Estimated by a model fitted to DFT

A single Si atom replacing O immediately neighbouring Cl at a site normally held by O in β-Ga2O3 was studied in ML-estimated HSE06 (remark: shallow levels aren't counted), where its transition level above valence band (+5/+3) equals 1.91 eV. One Pd atom in place of a host Si atom paired with a single Si vacancy at nearest-neighbour distance in diamond cubic Si [Fd-3m] was studied in ML-HSE06 (remark: shallow levels aren't counted), where its thermodynamic -1/-2 level above the valence band equals 0.82 eV. Within ML-predicted HSE06, a complex of the Y-on-Zr substitution and substitutional Lu on the Zr site at nearest-neighbour separation in monoclinic ZrO2 (remark: shallow levels aren't counted) is found to have a transition level above valence band (0/-2) of 1.08 eV. Within ML-HSE06, gallium at a zinc site paired with a beryllium atom at an interstitial site in wurtzite ZnO [P63mc] (remark: shallow levels aren't counted) is found to have a transition level above valence band (+3/+1) of 2.35 eV. Within surrogate HSE06, an extra C atom between lattice sites as a nearest neighbour of one Na atom in an interstitial position in 3C-SiC (remark: shallow levels aren't counted) is found to have a ε(0/-1) referenced to the valence band edge of 1.53 eV. Within ML-HSE06, a nearest-neighbor pair of a sodium atom at an interstitial site and interstitial nitrogen in monoclinic HfO2 [P21/c] (remark: shallow levels aren't counted) is found to have a transition level above valence band (+2/0) of 2.26 eV. Within estimated HSE06, the nearest-neighbour configuration of Te on the N sublattice and Ge on the Si sublattice in beta-Si3N4 [P63/m] (remark: shallow levels aren't counted) is found to have a -2/-3 charge-state transition energy above the VBM of 5.64 eV.